Ni_Mg in SrMg3Si3GeO12 (Pnma, No. 62) (Δμ at the growth limit of lowest defect ΔHf) was studied in ML-r2SCAN with HSE06 band edges (remark: further charges may be stable), where its formation energy with the Fermi level at midgap equals 0.28 eV.
Within ML-r2SCAN with HSE06 band edges, interstitial Al in Al2GeO5 (Pnma) (in the growth that favours it most) (remark: further charges may be stable) is found to have a formation energy with the Fermi level at midgap of 3.74 eV.
Within an ML model of the study of a defect (r2SCAN, against HSE06's band edges), Ni on Cu's site in K2CuAs (Cmcm) (remark: further charges may be stable) is found to have a mid-gap defect formation energy in the most favourable chemical-potential limit of 0.60 eV.
P on Si's site in Bi2Si2O7 (C2/m) (in the growth that favours it most) was studied in ML-r2SCAN with HSE06 band edges (remark: further charges may be stable), where its formation energy with the Fermi level at midgap equals -0.02 eV.